Neural-network predictions for materials that may not exist (not simulated directly).

[ML-DFT (r2SCAN)] Pt5Ga3 on ZnSe(110): γ_int = 0.99 J m⁻²
[ML-DFT (r2SCAN)] Nb13Ni3Sc6Y2Zr [P63/mmc, No. 194]: ħω_p = 2.31 eV